Surrogate-model predictions for materials that may not exist (not first-principles results):

| compound | space group | case | theory | migration energy [eV] |
|---|---|---|---|---|
| CuSr2O3 | #71 | Sr diffusion via vacancies, ion charge: 2, path: the easiest | ML-HSE06 on a learned potential's paths | 1.38 |
| Mg3HgSe4 | #215 | Mg diffusion via vacancies, ion charge: 2, path: the easiest | ML-HSE06 on a learned potential's paths | 0.85 |
| Mg4BeO8 | #166 | Be diffusion via vacancies, ion charge: 2, path: the easiest | ML-r2SCAN+U on a learned potential's paths | 1.95 |
| Al2Zn6Ag | #12 | Ag diffusion via vacancies, path: the easiest | ML-r2SCAN on a learned potential's paths | 0.98 |
| UTl4Se5 | #87 | interstitial U (U_i) diffusion, ion charge: 3, path: the easiest | ML-r2SCAN on a learned potential's paths | 1.10 |
| SnNiCeF | #62 | interstitial F (F_i) diffusion, path: the easiest | ML-r2SCAN on a learned potential's paths | 0.61 |
| Ir3Ti5Ba | #193 | interstitial Ti (Ti_i) diffusion, path: the easiest | ML-r2SCAN on a learned potential's paths | 0.64 |
| Pd16O | #217 | O diffusion via vacancies, ion charge: -2, path: the easiest | ML-r2SCAN on a learned potential's paths | 1.80 |
| AuCaSe | #194 | interstitial Se (Se_i) diffusion, path: the easiest | ML-r2SCAN+rVV10 on a learned potential's paths | 0.35 |
| SiBCP | #156 | Si diffusion via vacancies, path: the easiest | ML-r2SCAN on a learned potential's paths | 2.57 |
| Sb4TeS2 | R-3m | S migration by the vacancy mechanism, charge: -2, path: the easiest | ML-HSE06 on a learned potential's paths | 1.07 |
| AgCu2SiS4 | #31 | interstitial Cu (Cu_i) diffusion, ion charge: 1, path: the easiest | ML-HSE06 on a learned potential's paths | 0.18 |
| Sr2Rh3 | Cmce | Rh migration by the vacancy mechanism, path: the easiest | ML-r2SCAN on a learned potential's paths | 1.48 |
| La6As2N | #14 | N diffusion via vacancies, path: the easiest | ML-r2SCAN on a learned potential's paths | 1.93 |
| IrBaO3 | #15 | O diffusion via vacancies, path: the easiest | ML-r2SCAN on a learned potential's paths | 1.80 |
| Al5Fe6 | #15 | interstitial Fe (Fe_i) diffusion, path: the easiest | ML-r2SCAN on a learned potential's paths | 0.51 |